# Predictions of a model fitted to DFT

Formula	Symmetry	Functional	Hole mass [m_e]
MoSr$_3$S$_6$	R-3	ML-r2SCAN	2.31